Estimates, from a fitted model

Each compound, then its ML-estimated fundamental band gap [eV]
Ca1 Cr2 Nd1 O6, 2.00
CsTmCdSe3, 2.53
O2 S1 Sr1 Ta1, 1.47
rhombohedral Cr1 S3 Si1 (R-3, #148), 1.62
Ge<sub>0.75</sub>Sn<sub>0.25</sub>Se, 0.99
BiOBr<sub>0.12</sub>I<sub>0.88</sub>, 1.71
Fe4 O18 Se3 Ta2, 2.42
Ba<sub>2</sub>Gd<sub>0.9</sub>Tb<sub>0.1</sub>InSe<sub>5</sub>, 2.24
Cd<sub>0.97</sub>Al<sub>0.03</sub>O, 2.64
Li<sub>0.82</sub>Zn<sub>0.2</sub>Ge<sub>1.8</sub>Ga<sub>0.18</sub>N<sub>3</sub>, 3.60
monoclinic Bi2 Ca2 O2 Se3 (C2/m, #12), 1.13
Cr2 K1 O8 Sb1, 1.93
NaB3P2Se10, 2.52
triclinic SnS<sub>0.4</sub>P<sub>1.6</sub>O<sub>3</sub>H<sub>8</sub> (P-1, #2), 3.48
As3 Ge3 Ir1, 0.83
CsAl3Zn2O7, 5.23
Ca2HoSbO6, 4.14
TiSe<sub>0.6</sub>S<sub>1.4</sub>, 0.44
Ba1 Na1 O7 Ti2 Yb1, 3.23
AlC3NO2I5, 2.85
Al1.8Ga0.2Se3, 3.03
As2 Mn1 S6, 1.81
As1 Br1 F6 Se6, 2.24